Values estimated by a neural network for materials that may not exist.

ML-r2SCAN meta-GGA predicts that ZnHgSiS4 in I-4 has a shear modulus of elasticity of 22.8 GPa.

ML-r2SCAN meta-GGA predicts that AgHf on top of HfO2, with 4.5 O/nm² at the interface (remark: a learned potential made the glass) has a rigid work of separation of 3.74 J/m^2.

ML-r2SCAN meta-GGA predicts that the (100) facet of RaC2O4·H2O in C2/m has an ionization potential (IP) of 6.11 eV.

ML-r²SCAN+rVV10 with HSE06 band edges predicts that cubic HfC (100) deposited on monoclinic La2SiO5 (100), coincidence cell 2 (remark: this method failed a lab check) has a barrier height ΦBn of 2.70 eV.

ML-DD-r²SCANH with spin-orbit coupling gives Ag3ScAs2O8 in C2/m a predicted band-gap energy of 3.78 eV.

ML-r²SCAN+rVV10 with HSE06 band edges gives chalcopyrite AgInTe2 (001) with an orthorhombic SrCaSi (001) overlayer a valence band lineup (SrCaSi measured from AgInTe2) of 0.28 eV.

an ML model of the study of a defect (r²SCAN+rVV10, against HSE06's band edges) gives neodymium at the calcium position in Mo2CaO4 in I-4m2 (remark: further charges may be stable) an energy of formation of the defect with the Fermi energy at the gap centre, in the growth limit that favours it of 0.71 eV.

ML-r²SCAN with HSE06 band edges predicts that a hydrogen interstitial in Sc6Ca4O13 in I-43m (remark: further charges may be stable) has a (+1/0) level relative to the valence band maximum of 3.89 eV.

ML-r2SCAN meta-GGA gives MgBiLiF6 in P-31c a valence-band hole effective mass of 1.25 m_e.

ML-r2SCAN meta-GGA gives the LaOs2/GaAs (100) metal-semiconductor junction an interfacial energy σ of -1.25 J/m^2.

ML-r²SCAN+rVV10 predicts that MoO3 (100) with a K (110) overlayer (remark: this method failed a lab check) has an interfacial work of separation of 1.68 J/m^2.

ML-r2SCAN meta-GGA gives PrRh4P6 in I-42m a formation energy per atom of -0.88 eV atom⁻¹.